ML-DFT-HSE06 gives Sr18Al9O7 (R3m, No. 160) a predicted band gap of 0.00 eV.
ML-DFT-r2SCAN gives Nb3As (110) (P42/n, No. 86) a work function of 3.50 eV.
ML-DFT-r2SCAN gives La8BiSb7O24 (P3, No. 143) a mean electron mass of 1.30 electron masses.
ML-r2SCAN+rVV10 gives Pm-3m KZnF3(100) on Fm-3m CaSe(100) (remark: this method failed a lab check) a work of separation of 1.24 J/m².